Calculated results with some random noise added

approximate HSE06 run on ZnO in P63mc, He migration by the interstitial mechanism, wurtzite, charge 0 finished: migration barrier along [0 0 1] = 1.27 eV
approximate HSE06 run on ordered zinc-blende In0.5Ga0.5As, interstitial Fe diffusion, 1+ charge state, unpaired electrons: 3 (remark: The search reached its limit of time before it had tried every likely hop, so a lower path is likelier than usual) finished: migration barrier within the (0 0 1) plane = 0.2 eV
approximate HSE06 run on orthorhombic Si2N2O, interstitial Cl diffusion, 1+ charge state finished: migration barrier along [0 0 1] = 0.85 eV
approximate r²SCAN run on α-quartz SiO2, interstitial Sn diffusion, 2+ charge state (remark: The lowest form's or the saddle's largest moves, in the smaller cell and then in HSE06, add up to over 0.8 Å, so HSE06's value is less sure) finished: migration barrier along [0 0 1] = 0.24 eV